Task: estimate the ML-HSE06 result for rhombohedral F₈Fr₃K₃Mn (space group R3̄m).
Answer: estimated energy gap 3.93 eV

Task: estimate the ML-DD-RSH-CAM result for orthorhombic C₆H₇BrO₃ (space group P2₁2₁2₁).
Answer: estimated energy gap 7.08 eV

Q: What does ML-HSE06 give for monoclinic F₈OV₂ (space group Cc)?
A: The estimated energy gap is 4.53 eV.

Task: estimate the ML-HSE06 result for monoclinic F₇PdTl (space group P2₁/c).
Answer: estimated energy gap 3.03 eV

Q: What does ML-G0W0 with spin-orbit coupling give for orthorhombic AgHS (space group Pnma)?
A: The estimated energy gap is 2.43 eV.

Task: estimate the ML-DD-r2SCANH with spin-orbit coupling result for monoclinic ordered Mg₀.₅Cd₀.₅S (space group Cm).
Answer: estimated energy gap 3.89 eV

Q: What does ML-HSE06 give for tetragonal Ca₄Mg₈O₆Si₃ (space group I4/mmm)?
A: The estimated energy gap is 0.52 eV.

Q: What does ML-HSE06 give for tetragonal CdClH (space group P4/nmm)?
A: The estimated energy gap is 3.48 eV.

Task: estimate the ML-HSE06+D3 result for orthorhombic LaN₃Pr₂ (space group Cmcm) (remark: 4f levels left out).
Answer: estimated energy gap 0.73 eV

Q: What does ML-G0W0 with spin-orbit coupling give for rhombohedral AgIrTe₂ (space group R3̄m)?
A: The estimated energy gap is 0.65 eV.

Q: What does ML-HSE06 give for orthorhombic CuLuSSe₂Sr (space group Cmcm)?
A: The estimated energy gap is 1.96 eV.

Task: estimate the ML-HSE06 result for orthorhombic ordered HfGe₀.₅Si₁.₅ (space group Imm2).
Answer: estimated energy gap 0.00 eV

Q: What does ML-HSE06 give for RbFePO4 (space group P21/m)?
A: The estimated energy gap is 4.01 eV.

Q: What does ML-HSE06 give for trigonal Ga₃₅N₃₆Sc (space group P3m1)?
A: The estimated energy gap is 3.30 eV.

Q: What does ML-HSE06 give for cubic F₆NpZn (space group Fm3̄m)?
A: The estimated energy gap is 4.35 eV.

Task: estimate the ML-HSE06 result for monoclinic BrNa₇Np₈O₄₈Sr₁₆ (space group P2₁/c).
Answer: estimated energy gap 2.80 eV

Task: estimate the ML-G0W0 with spin-orbit coupling result for triclinic Bi₈NO₃₂Sb₇ (space group P1̄).
Answer: estimated energy gap 3.80 eV

Task: estimate the ML-HSE06 result for C10H16Cl5Cu3I4Se2 (space group C2/c).
Answer: estimated energy gap 2.36 eV

Task: estimate the ML-HSE06 result for cubic MgNi₂S₄ (space group Fd3̄m).
Answer: estimated energy gap 0.00 eV

Task: estimate the ML-GW (G₀W₀@HSE06) result for cubic Ga₂N₃Sc (space group Im3̄).
Answer: estimated energy gap 3.53 eV

Q: What does ML-HSE06 give for orthorhombic AgF₂Ir₂V₃ (space group Amm2)?
A: The estimated energy gap is 0.00 eV.

Q: What does ML-HSE06 give for triclinic O₈SnV₃ (space group P1)?
A: The estimated energy gap is 2.04 eV.

Q: What does ML-HSE06 give for orthorhombic IrSiSr₂ (space group Amm2)?
A: The estimated energy gap is 0.00 eV.

Task: estimate the ML-HSE06 result for Ra2YPuO6 (space group Fm-3m).
Answer: estimated energy gap 3.21 eV